1. Sr2ZnCoO4 in Cmc2_1, orthorhombic: ML-r2SCAN+U and HSE06 static dielectric constant 12.1
2. CaMg2BeCd2S6 in R-3m, rhombohedral: ML-r²SCAN static dielectric constant 13.8
3. Sr5Nb3O12Br in P6_3/m, hexagonal: ML-r²SCAN static dielectric constant 10.7
4. Bi(IO3)3 in P2_1, monoclinic: ML-HSE static dielectric constant 15.3
5. CaCoZr2O6 in P4_2/nmc, tetragonal: ML-r2SCAN+U, with PBEsol+U's ε∞ static dielectric constant 48.7
6. Nd3TmBi2Te3O6 in Fddd, orthorhombic: ML-r²SCAN static dielectric constant 42.9
7. Ge23O44(CO4) in C2, monoclinic: ML-r²SCAN static dielectric constant 5.82
8. ordered W0.25Mo0.75S2 in P-6m2, hexagonal: ML-r2SCAN and r2SCAN+rVV10 static dielectric constant 11.2
9. La2SnS5 in P2_1/c, monoclinic: ML-r²SCAN static dielectric constant 19.2
10. K2CoSnAs2Se6O2 in P-1: ML-r2SCAN+U, with HSE06's ε∞ static dielectric constant 8.7
11. MgTiO3 (magnesium metatitanate) in Ibca, orthorhombic: ML-r2SCAN and HSE06 static dielectric constant 24.3
12. K4CdAs2 in R-3m, rhombohedral: ML-r2SCAN+rVV10 and HSE06 static dielectric constant 7.7
13. Gd3YO6 in Cmc21: ML-r2SCAN+U, with HSE06's ε∞ static dielectric constant 16.3
14. Ba2LaInTe5 in Cmc21: ML-r2SCAN+rVV10 and HSE06 static dielectric constant 14.4
15. SrH2SiP4O14 in P-1: ML-r²SCAN static dielectric constant 6.54
16. MgCr4As2F22 in Amm2: ML-r2SCAN and r2SCAN+rVV10 static dielectric constant 4.91
17. AlNiSbO6 in P4_2nm, tetragonal: ML-r2SCAN+U and HSE06 static dielectric constant 13.0
18. Na3AlB4O9 in P21/m: ML-r²SCAN static dielectric constant 5.73
19. RaO (radium oxide) in Fm-3m, cubic: ML-HSEsol static dielectric constant 53.3
20. Na2MgHf(PO4)2(SeO4) in Cc, monoclinic: ML-PBE0 static dielectric constant 9.0
21. InIrF7 in Pnma, orthorhombic: ML-PBEsol+U static dielectric constant 6.22
22. YVO4 (yttrium orthovanadate) in I4_1/amd, tetragonal: ML-r²SCAN static dielectric constant 11.2
23. Rb4ZnCo2HgF12 in P-4m2: ML-r2SCAN and HSE06 static dielectric constant 8.8
24. MgInFeBr6 in Cm, monoclinic: ML-r²SCAN static dielectric constant 11.2
25. Ca2CoHfO6 in P2_1/c, monoclinic: ML-r2SCAN+U and HSE06 static dielectric constant 22.1
26. K3La2Y2BiS11 in C2/m, monoclinic: ML-r2SCAN+rVV10, with PBEsol+U's ε∞ static dielectric constant 12.9
27. SrHf4Fe3O12 in P-1, triclinic: ML-r2SCAN+U and HSE06 static dielectric constant 21.6
28. Gd3In5O12 in Ia-3d, cubic: ML-r²SCAN static dielectric constant 17.5
29. In3CrO6 in R-3, rhombohedral: ML-r²SCAN static dielectric constant 11.2
30. AcYO3 in Pnma, orthorhombic: ML-r²SCAN static dielectric constant 33.9
31. Hg3Sr9Al4O16F4 in P422, tetragonal: ML-r²SCAN static dielectric constant 15.9
32. BaGaInTe4 in P4/nbm, tetragonal: ML-r2SCAN and r2SCAN+rVV10 static dielectric constant 11.1